Learned estimates of DFT results for materials that may not exist:

With ML-r2SCAN+rVV10 with HSE06 band edges, we obtain for La (111) on a rock salt-type LiF (001) substrate a barrier height ΦBn of 4.6 eV.
Calculations on a neutral phosphorus monovacancy in Ti3MnCP2 in Fd-3m, cubic (P-rich chemical potentials) with ML-r2SCAN yield an energy of formation of 3.3 eV.
With ML-r2SCAN with HSE06 band edges, we obtain for a selenium monovacancy in ordered SiSe1.5S0.5 in Cm, monoclinic (Δμ at the growth limit of lowest defect ΔHf) (remark: further charges may be stable) a defect formation energy with EF halfway between the VBM and CBM of 1.5 eV.
Calculations on the InN/AlxGa1−xN (x = 0.5) interface, (10−10) orientation, at the in-plane lattice constant of GaN with ML-HSE06 + spin-orbit coupling (remark: this method failed a lab check) yield a VBM of InN relative to Al0.5Ga0.5N of 1.0 eV.